Predictions of a model fitted to DFT for materials that may not exist.

[ML-DFT-r2SCAN] Y5Cu3 in P63/mcm, hexagonal: rms Fermi velocity = 2.1 ×10⁵ m/s
[ML-DFT-r2SCAN] Mg3Zr4 in P63/m, hexagonal: rms Fermi velocity = 2.2 ×10⁵ m/s
[ML-DFT-r2SCAN] Sc3CuAu3 in Imm2: rms Fermi velocity = 3.8 ×10⁵ m/s
[ML-DFT-r2SCAN] CaGa2Al in C2/m, monoclinic: rms Fermi velocity = 6.4 ×10⁵ m/s
[ML-DFT-r2SCAN] Sr2Y2Si2O in I4/mmm, tetragonal: rms Fermi velocity = 3.6 ×10⁵ m/s
[ML-DFT-r2SCAN] Y3Pd4Sn2 in C2/m: rms Fermi velocity = 4.5 ×10⁵ m/s
[ML-DFT-r2SCAN] Pd4Ir5Zn in P4/mmm, tetragonal: rms Fermi velocity = 4.0 ×10⁵ m/s
[ML-r2SCAN+rVV10] Tb2TaTe6 in C2/m, monoclinic: rms Fermi velocity = 4.5 ×10⁵ m/s